Approximate values from a learned model for possibly hypothetical materials (not calculations):

Calculations on Fe₃Nb₃O₁₆Sr₄ in Pmmn, #59 with ML-r2SCAN yield a shear modulus of 92 GPa.

With ML-r²SCAN+D4, we obtain for Rb4NaHg3F12 in P-1 a shear modulus of 14.5 GPa.